ML estimates:

monoclinic Al8Cr4In4Se3S21 [C2/c, no. 15]
functional: ML-r2SCAN+rVV10
hole eff. mass: 3.8 m_e